formula	theory	remark	conduction-band offset (second layer minus the first layer) [eV]
MgS0.8125Te0.1875/MgS0.3125Se0.6875 on MgSe(001)	ML-HSE06 + spin-orbit coupling	this method failed a lab check	-0.11
Al0.5Ga0.5As0.3125P0.6875/Al0.8125Ga0.1875As0.75P0.25 interface, coherently strained to (001)-oriented In0.5625Al0.4375P	ML-HSE06 + spin-orbit coupling	this method failed a lab check	0.06